Estimates, from a fitted model

# ML-estimated band gap energy [eV]; ML-estimated volume per atom [Å³ per atom]; ML-estimated hardness [GPa]; ML-estimated heat of formation [eV/atom]; ML-estimated modulus of rigidity [GPa]
Sc$_{0.9}$Al$_{0.1}$N 1.53, 11.09, 20.5, -2.07, 160
Ag1 K3 Mo2 O8 3.49, 16.87, 2.04, -1.95, 13
K1 O6 Ta1 Tb2 4.55, 14.19, 7.8, -3.40, 64
Se8 Ta2 Zn3 1.43, 24.3, 2.23, -0.79, 17
Cr5 Na1 Se8 0.78, 20.4, 3.60, -0.78, 29
Cu1 K1 O4 V1 1.76, 14.07, 4.51, -2.00, 26
Mn4Pb2Br2O9 1.63, 14.56, 4.48, -1.63, 36
Lu1 Te3 Tl1 0.55, 32.8, 1.21, -0.82, 15
CeV$_{0.9}$P$_{0.1}$O$_{4}$ 2.05, 14.33, 7.4, -3.21, 46
Tb$_{2}$Ge$_{1.6}$Ti$_{0.4}$O$_{7}$ 3.77, 12.79, 9.9, -3.05, 65
GaSe$_{0.53}$Te$_{0.47}$ 1.70, 26.8, 1.20, -0.69, 17
As1 F3 6.23, 16.48, 0.87, -2.19, 7.0
Cd0.2Ga0.93Sb0.8Te0.07 0.63, 28.2, 3.47, -0.20, 28
Li1 P1 S2 2.25, 18.93, 1.59, -0.77, 16
Ag$_{3}$PS$_{3.6}$O$_{0.4}$ 2.32, 20.6, 1.35, -0.36, 11
Sb$_{0.2}$Te$_{0.6}$Pb$_{0.8}$Se$_{0.4}$ 0.17, 31.4, 0.55, -0.34, 22
Eu0.4Ba0.6Cd2Sb2 0.31, 30.6, 1.82, -0.60, 20
As2 Ge1 Na2 1.30, 25.2, 2.61, -0.38, 13
Lu2 O6 Pb1 Zn1 2.82, 12.58, 8.4, -2.59, 61
Mg1 Pd3 Se4 0.57, 19.59, 2.58, -0.58, 25
PdSe1.6S0.4 0.61, 20.7, 2.25, -0.27, 21
In$_{0.15}$Fe$_{0.85}$Br$_{2}$ 3.35, 27.3, 1.05, -0.82, 9
O6 Rb1 S2 Sc1 5.47, 15.76, 3.40, -2.22, 19
Ag3AsTe3S 0.61, 27.3, 1.09, -0.08, 9